{"formula": "calcium/3C-SiC(100)", "xc": "ML-r2SCAN meta-GGA", "specific interface energy γ_i [J m-2]": 1.11}
{"formula": "titanium silicon carbide/gallium phosphide (100)", "xc": "ML-r2SCAN meta-GGA", "specific interface energy γ_i [J m-2]": -0.90}
{"formula": "BiLaSr4Te4", "sg": "I4/m", "xc": "ML-HSE06 hybrid DFT", "estimated E_g [eV]": 1.24}
{"formula": "Zr", "sg": "P63/mmc", "case": "dilute Y solute", "xc": "ML-r2SCAN meta-GGA", "solution energy relative to the elemental solute [eV]": 0.35}
{"formula": "zinc telluride (110) (F-43m) grown on aluminum arsenide (110) (F-43m)", "xc": "ML-r2SCAN+rVV10 with HSE06 band edges", "VBM of ZnTe relative to AlAs [eV]": 0.24}
{"formula": "CuZn(110) bonded to rock salt-type potassium chloride (110)", "xc": "ML-r2SCAN+rVV10", "remark": "this method failed a lab check", "W_sep [J m-2]": 0.35}
{"formula": "WVTa", "sg": "Imma", "case": "(001) surface", "xc": "ML-r2SCAN meta-GGA", "work function [eV]": 4.04}
{"formula": "amorphous Te66Sr25Ge9", "xc": "ML-r2SCAN with HSE06's shift", "remark": "a learned potential made the glass; this method failed a lab check", "estimated optical band gap (Tauc) [eV]": 1.10}
{"formula": "AlInZn4As2Se4", "sg": "P2", "xc": "ML-G0W0 with spin-orbit coupling", "estimated E_g [eV]": 2.04}
{"formula": "VBaTlO4", "sg": "Pnma", "xc": "ML-r2SCAN meta-GGA", "formation enthalpy [eV per atom]": -2.58}
{"formula": "LiHf3N", "sg": "Cmcm", "case": "neutral Hf monovacancy (V_Hf), Hf-rich growth conditions", "xc": "ML-r2SCAN meta-GGA", "energy of formation [eV]": 3.43}
{"formula": "amorphous Se96Hf4 oxide", "xc": "ML-r2SCAN+rVV10", "remark": "a learned potential made the glass", "E [GPa]": 38.0}
{"formula": "amorphous SrO-SiO2-Sc2O3 (35.8 mol% SiO2 and 15.6 mol% Sc2O3, balance SrO)", "xc": "an ML model of a learned potential", "density (d) [g/cm3]": 3.74}
{"formula": "amorphous La0.49Al0.3Sr0.21O0.6N0.53", "xc": "ML-r2SCAN+rVV10", "remark": "a learned potential made the glass", "mass per unit volume [g/cm3]": 5.16}
{"formula": "Ba3Se2S", "sg": "Cc", "case": "neutral Ba monovacancy (V_Ba), Ba-rich growth conditions", "xc": "ML-r2SCAN+rVV10", "energy of formation [eV]": 6.99}
{"formula": "antifluorite Mg2Si", "case": "interstitial Al (Al_i)", "xc": "an ML model of the study of a defect (r2SCAN, against HSE06's band edges)", "remark": "further charges may be stable", "defect formation energy at mid-gap under the most favorable growth conditions [eV]": 1.68}
{"formula": "Mn3Nd2Sb4S12", "sg": "P-1", "case": "(-121) surface, from the bulk band edges", "xc": "ML-r2SCAN+rVV10", "remark": "4f levels left out", "valence band maximum below the vacuum level [eV]": 5.06}
{"formula": "rhodium ditelluride–ML zirconium diselenide interface", "xc": "ML-r2SCAN+rVV10 with HSE06 band edges", "remark": "this method failed a lab check", "φ_Bn [eV]": 0.27}
{"formula": "TiReB", "sg": "Fmmm", "case": "(301) surface", "xc": "ML-r2SCAN meta-GGA", "work function [eV]": 4.43}
{"formula": "SnAg2La2", "sg": "Immm", "xc": "ML-r2SCAN meta-GGA", "formation enthalpy [eV per atom]": -0.49}
{"formula": "SrPtGaO", "sg": "P4/nmm", "case": "(001) surface", "xc": "ML-r2SCAN meta-GGA", "E_surf [J m-2]": 0.74}
{"formula": "HfZr2Ta4V12PbO48", "sg": "R3", "xc": "ML-r2SCANh", "estimated E_g [eV]": 3.56}
{"formula": "CaZn2As2(0001) (P-3m1) grown on germanium telluride (100) (Fm-3m), lattice match 2", "xc": "ML-r2SCAN+rVV10 with HSE06 band edges", "VBM of CaZn2As2 relative to GeTe [eV]": -0.09}
{"formula": "InCdPS", "sg": "P3m1", "case": "Cd-on-S antisite defect (Cd_S), under the most favorable growth conditions for the defect", "xc": "ML-r2SCAN+rVV10 with HSE06 band edges", "remark": "further charges may be stable", "formation energy for E_F in the middle of the band gap [eV]": 1.77}
{"formula": "body-centered cubic Ga", "sg": "Im-3m", "case": "Ca in dilute solid solution", "xc": "ML-r2SCAN meta-GGA", "solution energy relative to the elemental solute [eV]": -0.90}
{"formula": "TlHg3Cd3SnSb3Te12", "sg": "R3", "xc": "ML-HSE06 hybrid DFT", "estimated E_g [eV]": 1.23}
{"formula": "In0.25Al0.75N/Al0.625Ga0.375N on GaN(0001)", "xc": "ML-HSE06 with spin–orbit coupling", "remark": "this method failed a lab check", "CBM of Al0.625Ga0.375N relative to In0.25Al0.75N [eV]": 0.70}
{"formula": "a-SiO2/(Ga,In)O_x/a-HfO2 (Ga:In = 75:25 in the interlayer)", "xc": "ML-r2SCAN meta-GGA", "remark": "a learned potential made the glass; this method failed a lab check; the HfO2 is largely crystalline", "Vth change [V]": 0.047}
{"formula": "amorphous Ta2O5-doped TiO2 (22.7 mol% Ta2O5)", "xc": "ML-r2SCAN with HSE06's shift", "remark": "a learned potential made the glass; this method failed a lab check", "estimated optical band gap (Tauc) [eV]": 4.16}
{"formula": "Ti3Ga/β-Ga2O3(001)", "xc": "ML-r2SCAN with HSE06 band edges", "remark": "this method failed a lab check", "φ_Bn [eV]": -0.08}
{"formula": "β-AlGaO3/β-(InxGa1−x)2O3 (x = 0.125), strained to β-Al0.75Ga1.25O3 (−201)", "xc": "an ML model of a dielectric-dependent hybrid with spin–orbit coupling", "remark": "this method failed a lab check", "VBM of β-AlGaO3 relative to β-In0.25Ga1.75O3 [eV]": -0.39}
{"formula": "ScLa15Si24O72", "sg": "P1", "case": "(01-1) surface, from the bulk band edges", "xc": "ML-HSE06 hybrid DFT", "valence band maximum below the vacuum level [eV]": 7.91}